Estimated by a model fitted to DFT

| crystal | functional | remark | W$_{sep}$ [J m-2] |
|---|---|---|---|
| Ba$_3$As$_{14}$(010)/SrSnO$_3$(001) stack | estimated r2SCAN+rVV10 | - | 0.7 |
| TiGa$_3$(112)/Bi$_2$Te$_2$Se(0001) stack | estimated r2SCAN+rVV10 | this method failed a lab check: work of separation | 0.68 |
| ZnF$_2$(100)/NaI(110) stack | estimated r2SCAN+rVV10 | - | 0.64 |
| Nb$_3$B$_2$(110)/tetragonal ZrO$_2$(100) stack | estimated r2SCAN+rVV10 | this method failed a lab check: work of separation | 2.16 |
| Ho(10$\bar{1}$0)/PdGe(111) stack | estimated r2SCAN+rVV10 | - | 3.41 |
| AuSn(10$\bar{1}$0)/Os(0001) stack | estimated r2SCAN+rVV10 | - | 2.86 |
| Pm-3m SmRh(111) on Fm-3m Cs2TeBr6(111) | estimated r2SCAN+rVV10 | this method failed a lab check: work of separation | 1.45 |
| Pd$_7$Se$_2$(10$\bar{1}$)/NiSi$_3$P$_4$(100) stack | estimated r2SCAN+rVV10 | this method failed a lab check: work of separation | 2.71 |
| Ca$_2$Ge(001)/BeF$_2$(10$\bar{1}$0) stack | estimated r2SCAN+rVV10 | - | 1.18 |
| P21/c MoO2(100) on R-3m Ba2PCl(0001) | estimated r2SCAN+rVV10 | this method failed a lab check: work of separation | 0.91 |
| YP(100)/HfTe$_2$(0001) stack | estimated r2SCAN+rVV10 | - | 0.5 |
| Ba$_3$V$_2$O$_8$(0001)/Se(10$\bar{1}$0) stack | estimated r2SCAN+rVV10 | - | 0.37 |
| Im-3m Li(100) on I4/mmm Ca4Sb2O(001) | estimated r2SCAN+rVV10 | this method failed a lab check: work of separation | 0.66 |
| Pnma Ir2Si(100) on Pnma MoO3(100) | estimated r2SCAN+rVV10 | this method failed a lab check: work of separation | 1.46 |
| hexagonal C(0001)/NbO(110) stack | estimated r2SCAN+rVV10 | - | 0.53 |
| Cmcm TiSi2(010) on Pm-3m ScAl3(111) | estimated r2SCAN+rVV10 | - | 2.76 |
| LiH(100)/Cu$_2$CdSiTe$_4$(001) stack | estimated r2SCAN+rVV10 | - | 0.57 |
| BP(110)/TmNiSb(110) stack | estimated r2SCAN+rVV10 | - | 2.25 |
| P6222 NbGe2(0001) on P4/mmm PdHg(110) | estimated r2SCAN+rVV10 | - | 2.37 |
| La$_2$O$_2$S(0001)/La$_2$GeI$_2$(0001) stack | estimated r2SCAN+rVV10 | - | 0.24 |
| SrHg(111)/Os(0001) stack | estimated r2SCAN+rVV10 | - | 2.51 |
| rhombohedral CuAlO$_2$(01$\bar{1}$2)/SrN$_6$(011) stack | estimated r2SCAN+rVV10 | - | 0.67 |
| BaBiO$_3$(010)/LaYO$_3$(001) stack | estimated r2SCAN+rVV10 | - | 1.79 |
| Rh(100)/Ti$_5$Si$_4$(001) stack | estimated r2SCAN+rVV10 | - | 5.37 |